Estimates for ideal, clean interfaces

| Formula | Functional | Remark | Work of separation (WoS) [J/m²] |
|---|---|---|---|
| ThCu2P2(10-11) (P-3m1) with an Ir3Si4(100) (Pnma) overlayer | ML-predicted r²SCAN+rVV10 | this method failed a lab check: work of separation | 2 |
| Nb(100) (Im-3m) with a Mo3Ge(100) (Pm-3n) overlayer | ML-predicted r²SCAN+rVV10 | - | 4.6 |
| Pd4Se(100) (P-42_1c) with a NdGa2(10-11) (P6/mmm) overlayer | ML-predicted r²SCAN+rVV10 | - | 3.5 |
| MgTe2(100) (Pa-3) with a Ta4N5(001) (I4/m) overlayer | ML-predicted r²SCAN+rVV10 | this method failed a lab check: work of separation | 1 |
| NiSi2(111) (Fm-3m) with a Hf5Si3(0001) (P6_3/mcm) overlayer | ML-predicted r²SCAN+rVV10 | - | 3.3 |
| KInTe2(100) (I4/mcm) with a RbLaS2(0001) (R-3m) overlayer | ML-predicted r²SCAN+rVV10 | - | 0.2 |
| CaTe(100) (Fm-3m) with a MnPd(110) (P4/mmm) overlayer | ML-predicted r²SCAN+rVV10 | this method failed a lab check: work of separation | 1.1 |
| Li3N(11-20) (P6/mmm) with a ZrSi2(010) (Cmcm) overlayer | ML-predicted r²SCAN+rVV10 | this method failed a lab check: work of separation | 2.7 |